monoclinic In6S7(001) covered by hexagonal BaAg5(11-21) / ML-r2SCAN+rVV10 (remark: this method failed a lab check) / work of separation W_sep 1.15 J/m2
MoSn2(0001) [P6_3/mmc] covered by tetragonal BiOI(001) / ML-r2SCAN+rVV10 (remark: this method failed a lab check) / work of separation W_sep 0.37 J/m2